Machine-learning estimates, not calculations

- hexagonal NbSi2(10-11)/hexagonal WN(0001) interface: ML-predicted r2SCAN+rVV10 interface separation energy 5.09 J/m2
- P21/c Bi2O3(010) on P3121 Te(10-10): ML-predicted r2SCAN+rVV10 interface separation energy 0.24 J/m2
- Fm-3m LiF(100) on P63/mmc LaSeF(10-10): ML-predicted r2SCAN+rVV10 interface separation energy 0.32 J/m2
- I41/amd Sn(100) on P42/mnm MgSb2O6(001): ML-predicted r2SCAN+rVV10 (remark: this method failed a lab check: work of separation) interface separation energy 1.75 J/m2